Approximate values: calculated results with some random noise added.

At the approximate HSE06 with spin–orbit coupling level, the n-SBH change for Sn substituting for Si in plane 4 (site 1, 4 Si neighbors) at the a-Mo0.33Si0.67/Si interface, sample 2 is -0.2 eV.
In approximate r²SCAN+rVV10 with HSE06 band edges, the EF − Ev at the interface associated with nickel monoaluminide (110) (Pm-3m) on top of nickel ferrite (100) (Imma) [spinel (110)] (remark: this method failed a lab check: a barrier's change between two metals on one substrate) is about 2.13 eV.
Next is In on Ga's site next to In on Ga's site in β-Ga2O3 (C2/m), where approximate HSE06 puts the binding energy Eb (energy released on pairing) for In_Ga× + In_Ga× -> (In_Ga–In_Ga)× at about 0.00 eV.
Turning to the O_i–Ga_Zn complex in ZnGaInO4 (No. 10, an ordered alloy), the approximate HSE06 metastable charge-state transition level (0/-1) referenced to the VBM amounts to about 1.12 eV.
The short answer is that the approximate r2SCAN interface segregation energy with respect to a bulk-like site in Si0.75Ge0.25 for the Si0.75Ge0.25/Si(001) heterostructure with an interfacial Ge or Si atom replaced by Tl (1.69×10¹⁴ per cm²) (remark: the alloy is an ordered stand-in) is 0.03 eV.
The predicted interfacial work of separation for I4/mcm CuAl2(110) on R-3 CaSnO3(0001) (remark: this method failed a lab check: work of separation), using approximate r²SCAN+rVV10, is 0.88 J/m².
In approximate r2SCAN, the strongest segregation energy associated with antimony in silver at 600 K is -0.39 eV.
The approximate r2SCAN data give the unrelaxed work of separation for Ni3Zn deposited on silica (remark: a learned potential made the glass) as 0.41 J/m².
With approximate LDA (Quantum ESPRESSO, on a learned potential's structure, mesh ang: 48), the GB segregation energy E_seg per defect for a Σ11(113) grain boundary in Cu with O in hole 1 is about -1.1 eV.
Applied to Y3Si5 on SiGe(110), approximate r²SCAN with HSE06 band edges gives the EF − Ev at the interface as 0.49 eV.
For the binding energy Eb (energy released on pairing) for Va_O× + H_i• -> (Va_O–H_i)• for the H_i–Va_O complex in quartz-type GeO2, the approximate PBE0 value is 0.60 eV.
For AlAs0.1875Sb0.8125/GaSb on GaSb(001), approximate HSE06 with spin–orbit coupling gives the CBO (second layer − the first layer) as about -0.48 eV.
At the approximate HSE06 level, the charge-state transition level (+2/0) under the CBM for the Si_Al–Ge_Al complex in alpha-Al2O3 (No. 167) is 3.31 eV.
The approximate HSE06 number for the binding energy Eb (energy released on pairing) for Va_Si× + Va_Si× -> (Va_Si–Va_Si)× of the Va_Si–Va_Si complex in zinc-blende SiC (remark: v_Si–v_Si(0) can rearrange into a lower defect; v_Si can rearrange into a lower defect) is 0.12 eV.
Within the approximate r²SCAN with HSE06 band edges approximation, the EF − Ev at the interface for CaSi on CdS(0001) (remark: this method failed a lab check: a barrier's change between two contacts on one III–V crystal; this method failed a lab check: a barrier's change between two nitrides or other such compounds on Si or Ge) takes the value about 2.4 eV.
This section concerns the Ge_In–F_O complex in bixbyite In2O3, whose relative energy of the most stable configuration found at 4.34 Å separation (q = +2, closest pair set to zero) in approximate r2SCAN is 0.30 eV.
For the EF − Ev at the interface of TiGe2 on β-Ga2O3(001) (remark: this method failed its lab check), approximate r²SCAN with HSE06 band edges yields 4.25 eV.
